Predictions of a model fitted to DFT for possibly hypothetical materials (not calculations).

- HfTiCdPbO6(1 0 0) surface [P-1], from the bulk band edges: ML-r²SCAN ionization potential 5.79 eV
- Hg2CdCaS4(0 0 1) surface [I-42m], from the bulk band edges: ML-HSE ionization potential 6.50 eV
- beta-Gd2B4O9(1 0 0) surface, from the bulk band edges: ML-HSE ionization potential 7.54 eV
- Ca(BF4)F(1 0 0) surface [C2/c], from the bulk band edges: ML-HSE ionization potential 10.49 eV